These calculated values have been blurred a little, so none is exact

- α-quartz SiO2, As atom occupying a Si site next to Zr in place of one Si atom: approximate HSE06 binding energy evaluated at mid-gap 0.11 eV
- BAs, Zr on the B site paired with a B vacancy with charge -2, zinc-blende: approximate r2SCAN energy barrier for diffusion (excluding formation) (in all three dimensions) 3.61 eV
- HfZrO4 in Pc, Y_Zr substitutional defect adjacent to the W_Hf substitutional defect, an ordered alloy: approximate HSE06 (remark: some electrons of W_Hf–Y_Zr(-5) may be the host's own; some electrons of W_Hf–Y_Zr(-7) may be the host's own; W_Hf–Y_Zr(-7) may not be converged) transition level for -5/-7 relative to the VBM 5.19 eV
- cubic diamond (C), nearest-neighbor pair of O in place of one C atom and N substituting for C: approximate HSE06 energy lowering upon pairing, N_C(0) + O_C(-1) → N_C–O_C(-1) 4.19 eV
- polar orthorhombic HfO2, Sr_Hf bound to a nearest-neighbour Hf vacancy with charge -6: approximate r2SCAN energy barrier for diffusion (excluding formation) (along [0 0 1]) 2.73 eV
- zinc-blende CdTe, one As atom in place of a host Te atom with one Ag atom in place of a host Cd atom as its nearest neighbour: approximate HSE06 (remark: the host may rearrange around Ag_Cd–As_Te(0); the host may rearrange around As_Te(+1)) binding energy of the 0 complex 0.18 eV
- SiGe, ordered as zinc blende (the real alloy is random), Ge monovacancy directly beside one Sb atom in place of a host Si atom: approximate HSE06 (remark: Sb_Si–v_Ge(-2) can rearrange into a lower defect; Sb_Si–v_Ge can rearrange into a lower defect; v_Ge(-3) can rearrange into a lower defect) binding energy of the complex formed via Sb_Si(+1) + v_Ge(-3) → Sb_Si–v_Ge(-2) 2.1 eV
- zinc-blende GaP, cadmium on the gallium site paired with nitrogen on the phosphorus site: approximate HSE06 binding energy of the neutral pair 0.3 eV
- Rh in Fm-3m, Re_Rh bound to a nearest-neighbour Rh vacancy, fcc: approximate r2SCAN migration barrier (in all three dimensions) 2.86 eV
- CuAu-type InGaAs2, substitutional beryllium on the gallium sublattice paired with carbon in place of one arsenic atom, an ordered alloy: approximate HSE06 neutral complex dissociation energy -0.62 eV
- diamond cubic Si in Fd-3m, S substituting for Si paired with a Si vacancy: approximate HSE06 charge-neutral pair binding energy 2.56 eV
- molybdenite (MoS2) in P63/mmc, extra, interstitial H atom beside Ti at a Mo site: approximate HSE06 0/-1 level relative to the VBM 0 eV
- hexagonal GeO2, missing Ge atom: approximate HSE06 (remark: v_Ge(-4) may not be converged; v_Ge can rearrange into a lower defect) position of the -2/-4 level above the VBM 4.39 eV
- β-Si3N4, Ge_Si-Mg_Si pair: approximate HSE06 binding energy, neutral complex from neutral partners 0.18 eV
- wurtzite BeO in P63mc, B_Be-H_i pair: approximate HSE06 (0/-2) level measured from the valence band maximum 8.03 eV
- α-Al2O3, Hf replacing an Al atom paired with Zn replacing an Al atom: approximate HSE06 binding energy (positive if they attract) (Hf_Al(+1) + Zn_Al(-1) → Hf_Al–Zn_Al(0)) 1.1 eV
- bixbyite In2O3, Mg_In substitutional defect and one N atom in place of a host O atom on neighbouring sites: approximate HSE06 +2/+1 level below the conduction band minimum 0.88 eV
- bulk hexagonal BN, Si_B substitution beside a C atom occupying a N site: approximate HSE06 +1/0 thermodynamic level (from VBM) 1.57 eV
- AlAs, Pd on interstitial sites with charge 0, zinc-blende: approximate r2SCAN (remark: The lowest form's or the saddle's largest moves, in the smaller cell and then in HSE06, add up to over 0.8 Å, so HSE06's value is less sure) kinetic barrier to long-range diffusion (in all three dimensions) 0.18 eV
- orthorhombic Si2N2O, nearest-neighbor pair of interstitial H and P in place of one Si atom: approximate HSE06 (remark: P_Si–H_i(+2) is lower with its parts further apart) binding energy for P_Si(+1) + H_i(+1) → P_Si–H_i(+2) -0.65 eV
- 4H-SiC, Cl on C's site next to Mg on Si's site: approximate HSE06 0/-1 charge-state transition energy above the VBM 2.5 eV
- Ag, Pd_Ag–V_Ag pair, fcc: approximate r2SCAN migration barrier (in all three dimensions) 0.97 eV
- alpha-SnO in P4/nmm, gallium on the tin site: approximate HSE06 thermodynamic +1/0 level above the valence band 0.15 eV
- wurtzite GaN in P63mc, O on the N sublattice with a single Mn atom replacing Ga as its nearest neighbour: approximate HSE06 binding energy (positive if they attract) (Mn_Ga(0) + O_N(+1) → Mn_Ga–O_N(+1)) 0.49 eV